BaHf2O5 (C2/m), Cr on Hf's site | ML-HSE06 (remark: further charges may be stable) | ε(-/0) − E_v 1.73 eV
PtCOCl2 (#84), vacant O site | ML-r²SCAN with HSE06 band edges (remark: further charges may be stable) | ε(-/0) − E_v 2.19 eV
C15H9NO6 (#2), substitutional Al on the C site | ML-r²SCAN with HSE06 band edges (remark: further charges may be stable) | ε(-/0) − E_v 2.15 eV
CsNa2Sb (#59), substitutional Ni on the Sb site | ML-r²SCAN+rVV10 with HSE06 band edges (remark: further charges may be stable) | ε(-/0) − E_v 1.04 eV